Calculated results with some random noise added

- zinc-blende GaAs (F-43m), nearest-neighbour configuration of Ga at a site normally held by As and the C_As substitutional defect: approximate HSE06 transition level below conduction band (+1/0) 1.45 eV
- silicon, complex of the N-on-Si substitution and Al substituting for Si at nearest-neighbour separation: approximate HSE06 CBM-referenced depth of ε(0/-1) -0.54 eV
- C (Fd-3m), nearest-neighbour configuration of Ge substituting for C and a vacancy left by a missing C atom: approximate HSE06 E_C − ε(0/-1) 3.11 eV
- wurtzite ZnO (P63mc), complex of sodium at a zinc site and a zinc vacancy: approximate HSE06 (remark: the host may rearrange around Na_Zn–v_Zn(0)) depth of the 0/-2 level below the CBM 1.52 eV
- 4H-SiC (P63mc), Mg_Si substitutional defect in the first coordination shell of an empty C lattice site: approximate HSE06 CBM-referenced depth of ε(-1/-2) 0.21 eV